Estimates, from a fitted model

# ML-estimated elastic constant C12 [GPa]; ML-estimated mean atomic volume [Å³ per atom]
AgNdSe₂ | 43.6 25.1
Ti5InPd2 | 97 16.91
Fm-3m Fe0.64Ni0.36 | 114 12.07
Mn₂.₄₃Fe₀.₄₇Ca₀.₁₂B₀.₇₅Al₁.₂₃Si₃O₁₂ | 90 10.54
GaY₃ | 33.7 27.5
Te₆PbO₁₃ | 30.4 15.39
CaKF₃ | 22.8 16.75